Estimated by a model fitted to DFT

Q: What does estimated r2SCAN+rVV10 give for LaMg3(100) covered by InTe(100)?
A: The work of separation (WoS) is 1.61 J/m².

Task: estimate the estimated r2SCAN+rVV10 result for Hf3Ge2(110) covered by TaS2(0001).
Answer: work of separation (WoS) 2 J/m²

Q: What does estimated r2SCAN+rVV10 give for MoSi2(101) covered by Pt2Ge3(100)?
A: The work of separation (WoS) is 2.95 J/m².

Q: What does estimated r2SCAN+rVV10 give for Fm-3m CoSi2(110) on Fm-3m PrH2(110)?
A: The work of separation (WoS) is 2.75 J/m².

Task: estimate the estimated r2SCAN+rVV10 result for InAs(110) covered by ScNi2(111) (remark: this method failed a lab check: work of separation).
Answer: work of separation (WoS) 2.34 J/m²

Task: estimate the estimated r2SCAN+rVV10 result for NiTiO3(0001) covered by KrF2(112).
Answer: work of separation (WoS) 1.22 J/m²

Q: What does estimated r2SCAN+rVV10 give for Ba2SnO4(001) covered by NdN(100)?
A: The work of separation (WoS) is 0.76 J/m².

Q: What does estimated r2SCAN+rVV10 give for CrSBr(001) covered by MoSe2(0001)?
A: The work of separation (WoS) is 0.23 J/m².

Q: What does estimated r2SCAN+rVV10 give for Cs(111) covered by YZn(111)?
A: The work of separation (WoS) is 0.77 J/m².

Task: estimate the estimated r2SCAN+rVV10 result for Mg(0001) on TaN-ended Ta2N(−12−11) (ε-Fe2N structure) (remark: this method has passed no lab check, and failed one on pairs that react).
Answer: interfacial cleavage energy 2.54 J/m²

Task: estimate the estimated r2SCAN+rVV10 result for Fm-3m ThN(100) on Fm-3m Rb2PtCl6(100) (remark: this method failed a lab check: work of separation).
Answer: work of separation (WoS) 0.67 J/m²

Task: estimate the estimated r2SCAN+rVV10 result for Sr3GaN3(10-11) covered by Ni2Ge(101) (remark: this method failed a lab check: work of separation).
Answer: work of separation (WoS) 1.55 J/m²

Task: estimate the estimated r2SCAN+rVV10 result for LuNiSb(100) covered by TiB(210) (remark: this method failed a lab check: work of separation).
Answer: work of separation (WoS) 2.75 J/m²

Task: estimate the estimated r2SCAN+rVV10 result for CuAu(101) covered by Ni3Sn4(001).
Answer: work of separation (WoS) 2.16 J/m²

Q: What does estimated r2SCAN+rVV10 give for Sc5Si3(0001) covered by ZrC(100)?
A: The work of separation (WoS) is 2.04 J/m².

Task: estimate the estimated r2SCAN+rVV10 result for PtTe2(0001) covered by MnSb(10-10).
Answer: work of separation (WoS) 0.46 J/m²

Task: estimate the estimated r2SCAN+rVV10 result for Be(0001) covered by Fe3O4(111).
Answer: work of separation (WoS) 2.38 J/m²

Task: estimate the estimated r2SCAN+rVV10 result for BaF2(111) covered by Na3P(10-10).
Answer: work of separation (WoS) 0.31 J/m²

Q: What does estimated r2SCAN+rVV10 give for SrPd2(110) covered by CuS(0001)?
A: The work of separation (WoS) is 1.99 J/m².

Q: What does estimated r2SCAN+rVV10 give for Pm-3m YZn(100) on Pm-3m LaSn3(111)?
A: The work of separation (WoS) is 2.19 J/m².

Q: What does estimated r2SCAN+rVV10 give for Nb2Se(100) covered by NbRh3(110)?
A: The work of separation (WoS) is 3.24 J/m².

Q: What does estimated r2SCAN+rVV10 give for HfSi2(010) covered by ErMg(110)?
A: The work of separation (WoS) is 3.07 J/m².

Q: What does estimated r2SCAN+rVV10 give for Ru2B3(10-12) covered by LaTe(100)?
A: The work of separation (WoS) is 2.53 J/m².

Q: What does estimated r2SCAN+rVV10 give for NbB2(10-11) covered by Co2FeAl(100)?
A: The work of separation (WoS) is 4.31 J/m².